Approximate values from a learned model for materials that may not exist (not calculations).

Compound & Space group & Case & Method & Result \\
\hline
CuAl$_3$Sb$_2$Se$_2$ & P$\bar{4}$m2, #115 & - & ML-r²SCAN & direction-averaged phonon thermal conductivity of the isotopically pure crystal at 300 K from the Boltzmann transport equation with r2SCAN 9.0 W/m·K \\
BiIn$_7$V$_8$O$_{28}$ & C2, #5 & at 300 K & ML-r²SCAN & isotopically pure κ$_{ph}$ 1.87 W/m·K \\
Sr6PdS5 & P2 & at 300 K & ML-r2SCAN+rVV10 & isotopically pure κ$_{ph}$ 4.4 W/m·K \\
BiSb$_2$Se$_5$ & Pnnm, #58 & at 300 K & ML-r2SCAN+rVV10 & isotopically pure κ$_{ph}$ 0.76 W/m·K \\
MgGa$_2$SnSb$_2$P$_2$ & I$\bar{4}$2m, #121 & temperature: 300 & ML-r2SCAN+rVV10 & direction-averaged phonon thermal conductivity of the isotopically pure crystal at 300 K from the Boltzmann transport equation with r2SCAN 15.7 W/m·K \\
Sr$_2$CaRh$_3$O$_8$ & R3m, #160 & at 300 K & ML-r²SCAN & isotopically pure κ$_{ph}$ 4.0 W/m·K \\
La$_2$FeGaTe$_6$ & P2$_1$/c, #14 & at 300 K & ML-r2SCAN+U & isotopically pure κ$_{ph}$ 0.82 W/m·K \\
Na$_2$Ni$_3$F$_8$ & C2/m, #12 & at 300 K & ML-r2SCAN+U & isotopically pure κ$_{ph}$ 5.0 W/m·K \\